Approximate values from a learned model for known or invented materials (not first-principles results):

Sc2O3-SiO2 glass (molar ratio 57.5:42.5) by ML-DFT (r2SCAN) (remark: a learned potential made the glass) -> energy of formation (E_form) -3.43 eV/atom
Ge2Si in C2/m, (131) surface, from the bulk band edges by ML-DFT (r2SCAN) -> ionisation energy 4.84 eV
HfZr9In2 (010) surface in Pmmm, #47 by ML-DFT (r2SCAN) -> surface energy σ 1.71 J m⁻²
Sr2Co3Si4Mo4C3 in P4/mmm by ML-DFT (r2SCAN) -> electrical resistivity at 300 K 56 μΩ·cm
R-3m RbNdS2(10-14) on I-42d CuInSe2(110) by ML-r2SCAN+rVV10 with HSE06 band edges (remark: 4f levels left out) -> VBM of RbNdS2 relative to CuInSe2 -1.12 eV
BaNb2O4 in Pnnm, #58 by ML-r2SCAN, quasi-harmonic to first order -> mean linear thermal expansion coefficient at 300 K from r2SCAN 6.6 10⁻⁶/K
P63mc CdBr2(0001) [4H polytype] on P63mc AlN(11-20) by ML-r2SCAN+rVV10 with HSE06 band edges -> VBM of CdBr2 relative to AlN -1.31 eV
Pd3GeO8 in Pm, #6 by ML-DFT (r2SCAN) -> directionally averaged lattice thermal conductivity κl at 300 K for a monoisotopic composition (Peierls–Boltzmann equation, r2SCAN) 43 W/(m·K)
Sn2GeO4 in Pc, at 300 K by ML-r2SCAN+U -> lattice thermal conductivity without isotope scattering 2.30 W/(m·K)
Sr2Zn2Al in C2/m, #12 by ML-DFT (r2SCAN) -> predicted energy band gap 0.00 eV
YMg2In6Ag2Bi11 in P-31m by ML-r2SCAN+rVV10 -> rigidity modulus 12.3 GPa
PbGa2S4 (100) surface in Fddd, #70 by ML-r2SCAN+rVV10 -> ionisation energy 6.42 eV